| Compound | Space group | Case | Functional | Energy to exchange two nearby atoms [eV] |
|---|---|---|---|---|
| PbBi2Te2S2 | R-3m | Bi and Pb on each other's sites, charge: 0 | ML-r2SCAN+rVV10 | 0.11 |
| tetragonal ScPd₇As₂ | I4/mmm, #139 | As–Pd antisite pair, charge: 0 | ML-r²SCAN | 2.08 |